{"compound": "RbH3P2O6", "space_group": "P-1", "system": "neutral vacancy on the O sublattice, μ_O at the O-rich limit", "method": "ML-DFT-r2SCAN", "ΔE_f [eV]": 3.6}
{"compound": "NiGaS", "space_group": "P2_13", "system": "(100)-oriented surface", "method": "ML-DFT-r2SCAN", "H adsorption energy (r2SCAN) [eV]": -0.1}